# Neural-network predictions

ZnP2Au6S9 (space group P-1)
functional: ML-DFT (r2SCAN)
electronic contribution to the dielectric constant: 6.7

NaHfSn3BO7 (space group #26)
functional: ML-DFT (r2SCAN)
ion-clamped dielectric constant (r²SCAN): 4.7

Si5O(VO4)6 (space group P-3m1)
functional: ML-DFT (r2SCAN)
ion-clamped dielectric constant (r²SCAN): 3.9

BaScCuTeSe2 (space group Cmcm)
functional: ML-r2SCAN and r2SCAN+rVV10
electronic contribution to the dielectric constant: 8

CsPrHgTe3 (space group Cmcm)
functional: ML-DFT (r2SCAN)
ion-clamped dielectric constant (r²SCAN): 6.9

Ca2Br3Cl (space group C2/m)
functional: ML-DFT (r2SCAN)
ion-clamped dielectric constant (r²SCAN): 2.9

CuIrS2 (space group #166)
functional: ML-hybrid DFT (HSE06)
electronic contribution to the dielectric constant: 9

Ca2Tl2ZnCu2Te6 (space group #2)
functional: ML-DFT (r2SCAN)
ion-clamped dielectric constant (r²SCAN): 11

BiCuP2Te6 (space group R-3)
functional: ML-DFT (r2SCAN)
ion-clamped dielectric constant (r²SCAN): 15

La2Ti3F8 (space group P-1)
functional: ML-r2SCAN+U+rVV10 and HSE06
electronic contribution to the dielectric constant: 4.0

Cs4V2SiPoO11 (space group #13)
functional: ML-hybrid DFT (HSE06)
electronic contribution to the dielectric constant: 3.0

Rb3Br2Cl (space group #139)
functional: ML-hybrid DFT (HSE06)
electronic contribution to the dielectric constant: 2.3

Tm2Hf2O7 (space group #227)
functional: ML-DFT (r2SCAN)
electronic contribution to the dielectric constant: 4.3

TlLu2CuS4 (space group Cmcm)
functional: ML-DFT (r2SCAN)
ion-clamped dielectric constant (r²SCAN): 7.2

Ca2Ga2S5 (space group #164)
functional: ML-DFT (r2SCAN)
ion-clamped dielectric constant (r²SCAN): 5.1

IrSbS (space group #14)
functional: ML-r2SCAN and r2SCAN+rVV10
electronic contribution to the dielectric constant: 15

Na4Li(CS2)2(S3) (space group #139)
functional: ML-DFT (r2SCAN)
electronic contribution to the dielectric constant: 3.8

ordered Ti0.25Zr0.75O2 (space group #2)
functional: ML-DFT (r2SCAN)
electronic contribution to the dielectric constant: 5.2

AgZn2AlS4 (space group #121)
functional: ML-DFT (r2SCAN)
ion-clamped dielectric constant (r²SCAN): 5.4

Na2SnSeS2 (space group Cmc21)
functional: ML-HSE06, on the structure from r2SCAN
ion-clamped dielectric constant from the HSE06 hybrid functional: 4.0

LaRhIrO6 (space group #163)
functional: ML-DFT (r2SCAN)
electronic contribution to the dielectric constant: 12

Ca2HfO4 (space group #61)
functional: ML-hybrid DFT (HSE06)
electronic contribution to the dielectric constant: 3.5

Cs4MnAs2S8 (space group #2)
functional: ML-DFT (r2SCAN)
ion-clamped dielectric constant (r²SCAN): 4.0

ordered LiSn0.5Si0.5S2 (space group #121)
functional: ML-hybrid DFT (HSE06)
electronic contribution to the dielectric constant: 6.5

Sr6ZrSe8 (space group Fm-3m)
functional: ML-DFT (r2SCAN)
ion-clamped dielectric constant (r²SCAN): 4.9

Ba3MgTiWO9 (space group #156)
functional: ML-r2SCANh
electronic contribution to the dielectric constant: 4.3

Be2WS4 (space group P-42c)
functional: ML-DFT (r2SCAN)
ion-clamped dielectric constant (r²SCAN): 7.1

Ag3SnF7 (space group #8)
functional: ML-DFT (r2SCAN)
electronic contribution to the dielectric constant: 2.9

PbEu(OH)2Br2 (space group #8)
functional: ML-DFT (r2SCAN)
electronic contribution to the dielectric constant: 4.7

AgScSe2 (space group #166)
functional: ML-DFT (r2SCAN)
ion-clamped dielectric constant (r²SCAN): 9

MoP2O7 (space group #14)
functional: ML-r2SCAN+U and HSE06
electronic contribution to the dielectric constant: 3.1

CuNbCO5 (space group #12)
functional: ML-DFT (r2SCAN)
ion-clamped dielectric constant (r²SCAN): 5.1